Values estimated by a neural network (not calculations):

With ML-r2SCAN, we obtain for a (10-11)-oriented surface of Fe5N (space group P-3m1) an E_vac − EF of 4.05 eV.